Surrogate-model predictions

Ca (110) grown on ZrB2 (10-11) by ML-r2SCAN+rVV10 -> work of separation (WoS) 2 J m⁻²
Ce (111)/NbB (010) (CrB type) stack by ML-r2SCAN+rVV10 (remark: this method has passed no lab check, and failed one on pairs that react) -> interfacial cleavage energy 3.4 J m⁻²
Ni (001)/PbO (001) (litharge type) stack by ML-r2SCAN+rVV10 (remark: this method failed a lab check: a work of adhesion's change between two substrates) -> interfacial cleavage energy 1.2 J m⁻²
P213 CoSi(110) on P6/mmm ZrB2(10-11) by ML-r2SCAN+rVV10 -> work of separation (WoS) 3.1 J m⁻²
NiSb (10-10) grown on Ba4As2O (001) by ML-r2SCAN+rVV10 (remark: this method failed a lab check: work of separation) -> work of separation (WoS) 1.2 J m⁻²
C2/m Pt3Si(11-1) on P63/mmc Ru(0001) by ML-r2SCAN+rVV10 -> work of separation (WoS) 4.5 J m⁻²
Ta6S (100) grown on Ti2InN (0001) by ML-r2SCAN+rVV10 -> work of separation (WoS) 4 J m⁻²
Y3Ge5 (011) grown on AgCuS (010) by ML-r2SCAN+rVV10 (remark: this method failed a lab check: work of separation) -> work of separation (WoS) 1.4 J m⁻²
Mg (10-11) grown on LaCuOSe (101) by ML-r2SCAN+rVV10 (remark: this method failed a lab check: work of separation) -> work of separation (WoS) 1 J m⁻²
TiB2 (0001) grown on WB (001) by ML-r2SCAN+rVV10 -> work of separation (WoS) 5.9 J m⁻²
YMg (110) grown on Bi2Te2Se (0001) by ML-r2SCAN+rVV10 (remark: this method failed a lab check: work of separation) -> work of separation (WoS) 1.6 J m⁻²
Fddd TiSi2(010) on R-3m KLaTe2(01-12) by ML-r2SCAN+rVV10 (remark: this method failed a lab check: work of separation) -> work of separation (WoS) 1.1 J m⁻²
Pt (110) grown on ThN (111) by ML-r2SCAN+rVV10 -> work of separation (WoS) 5.6 J m⁻²
V (111) grown on GaGeTe (0001) by ML-r2SCAN+rVV10 (remark: this method failed a lab check: work of separation) -> work of separation (WoS) 1.8 J m⁻²
Cmcm Hf3AlN(010) on I4/mmm Y2BiO2(101) by ML-r2SCAN+rVV10 -> work of separation (WoS) 2.3 J m⁻²
Ag (111) grown on Ba2PbO4 (110) by ML-r2SCAN+rVV10 (remark: this method failed a lab check: work of separation) -> work of separation (WoS) 1 J m⁻²
P21/m TaSe3(001) on Pnma SrCaSn(100) by ML-r2SCAN+rVV10 (remark: this method failed a lab check: work of separation) -> work of separation (WoS) 1.2 J m⁻²
tetragonal MoO2 (100) grown on ZrSi (111) by ML-r2SCAN+rVV10 -> work of separation (WoS) 2.1 J m⁻²
Ti5Si3 (0001) grown on SrF2 (111) by ML-r2SCAN+rVV10 (remark: this method failed a lab check: work of separation) -> work of separation (WoS) 1.3 J m⁻²
P4/mmm CoPt(001) on I4/m Nb5Se4(110) by ML-r2SCAN+rVV10 -> work of separation (WoS) 2.6 J m⁻²
FeSi (110) grown on LiO (11-20) by ML-r2SCAN+rVV10 -> work of separation (WoS) 3.3 J m⁻²
P63/mmc Nd(0001) on P63/mmc BN(0001) by ML-r2SCAN+rVV10 (remark: this method failed a lab check: work of separation) -> work of separation (WoS) 0.4 J m⁻²
TaB (010) grown on bcc W (110) by ML-r2SCAN+rVV10 -> work of separation (WoS) 6.4 J m⁻²
CuPd (110)/La-terminated La2SiO5 (010) (X1 oxyorthosilicate type) stack by ML-r2SCAN+rVV10 (remark: this method failed a lab check: a work of adhesion's change between two substrates) -> interfacial cleavage energy 1.2 J m⁻²